ML estimates for possibly hypothetical materials.

We ran ML-r2SCAN+rVV10 on SnCa2SiAs4(110) surface (#82) and found that its surface energy per unit area is 0.71 J m⁻².